To the reader: each result here is what a machine-learned model estimates the named functional would give, not a calculation or measurement. Some random noise has been added.

With exchange and correlation described by estimated HSE06 hybrid DFT, the binding energy for neutral defects (> 0 is attractive) for a Ba_B-Sr_B pair in h-BN (P63/mmc) is 2.6 eV.
Going by estimated HSE06 hybrid DFT, the association energy for neutral defects (isolated defects minus complex) for a vacancy of O next to interstitial Sc in hexagonal La2O3 (P-3m1) should be about 1.78 eV.
Q: What is the estimated HSE06 hybrid DFT complex binding energy (neutral defects, > 0 is attractive) for the nickel-sodium pair (Ni_Be–Na_i) in wurtzite beryllium oxide? A: 2.1 eV.
[estimated HSE06 hybrid DFT] The binding energy (positive if bound) for neutral defects for a Co interstitial defect complexed with a missing Si atom in sinoite (disilicon dinitride oxide) is 9.7 eV.
The pair binding energy for neutral defects (positive = bound) obtained with estimated HSE06 hybrid DFT for Br on the C site adjacent to Zr on the Si site in 3C-CSi (F-43m, cubic) is 0.4 eV.
What does estimated HSE06 hybrid DFT give for the binding energy (positive if they attract) (between neutral defects) of a pair made of an Al interstitial defect and a Co interstitial defect in Si₂N₂O (Cmc2₁, no. 36)? 2.4 eV.
In the case of the yttrium-carbon pair ($\mathrm{Y_{Hf}}$–$\mathrm{C_{O}}$) in m-HfO$_2$, the pair binding energy (neutral defects, isolated defects minus complex) from estimated HSE06 hybrid DFT is about 1.3 eV.
Method: estimated HSE06 hybrid DFT; property: E_bind (neutral pair from neutral constituents, isolated defects minus complex); structure: the Hf_i–O_i complex in CuAu-type GaInAs2 (an ordered alloy); value: 1.7 eV.
Applied to the Sb_In–Sb_O complex in InGaZnO4 (P2/m, No. 10, long-range-ordered alloy), estimated HSE06 hybrid DFT gives the binding energy (positive if they attract) (between neutral defects) as 1.3 eV.
As for Ru on Zn's site next to interstitial Co in wurtzite ZnO (P63mc), the binding energy E<sub>b</sub> (energy cost of separating the pair) for neutral defects with estimated HSE06 hybrid DFT comes out at 2.4 eV.
